In place of calculations or measurements, all entries below give a machine-learned model's estimate of what the named method would yield. Some random noise has been added.

In the estimated HSE06 description of a single N atom replacing Si adjacent to substitutional Sn in Si, the pair binding energy (neutral charge states, negative if unbound) is about 1.0 eV.
Checked the estimated HSE06 defect-pair binding energy (all species neutral, positive for attraction) for a defect pair in SiGe with an extra Co atom between lattice sites next to O occupying one Si site and got about 1.7 eV.
With estimated HSE06, the binding energy (separated minus paired, all defects neutral) for the nearest-neighbour configuration of the Au-on-Ge substitution and substitutional Ba on the Ge site in germanium is 1.4 eV.
For the incremental interstitial binding energy of the defect in germanium made by adding interstitial Pd to the Mg2V cluster (remark: all defects neutral), estimated HSE06 yields 1.8 eV.
The predicted pairwise binding energy for the nearest-neighbour pair of a substitutional In atom and the Te_Ge substitutional defect in germanium (remark: all defects neutral), using estimated HSE06, is 1.7 eV.
For a system consisting of the defect in Ge (Fd-3m) made by adding one F atom in an interstitial position to a vacancy whose nearest neighbours include two Sn, the estimated HSE06 interstitial binding energy (relative to the existing neutral cluster and a distant neutral interstitial, positive if bound) is 1.6 eV.
Estimated HSE06 | substitutional Fe directly beside substitutional Li in Si (Fd-3m) | neutral-pair binding energy (positive when the pair is more stable than its separate neutral parts) | about 1.4 eV
With exchange and correlation described by estimated HSE06, the neutral binding energy (referenced to the two isolated neutral defects, positive if pairing is favoured) for Ni occupying one Si site adjacent to the La_Ge substitutional defect in SiGe, ordered as zinc blende (the real alloy is random) is 2.27 eV.
What does estimated HSE06 give for the sequential binding energy (energy with which the preformed neutral cluster holds one further neutral interstitial) of one Fe atom in an interstitial position attached to a vacancy decorated with one Be on adjacent substitutional sites in germanium? about 3.1 eV.
For a pair of adjacent defects in Si (Fd-3m) comprising an extra B atom between lattice sites and interstitial Ru (remark: all defects neutral), estimated HSE06 gives the pair binding energy as about 2.0 eV.
For a pair of adjacent defects in Si comprising a substitutional N atom and an interstitial Cr atom, the pair dissociation energy (energy needed to split the neutral pair into isolated neutral defects) expected from estimated HSE06 is about 1.60 eV.
Q: What is the estimated HSE06 incremental interstitial binding energy for an extra Pt atom between lattice sites added to a vacancy with four S on neighbouring lattice sites in germanium (remark: all defects neutral)? A: 1.56 eV.
